Surrogate-model predictions for materials that may not exist (not calculations):

ML-r2SCAN shifted to the HSE06 gap run on AgSnO(AsO4) (space group C2/c) finished: predicted onset–gap separation (E_onset − E_gap) = 0.86 eV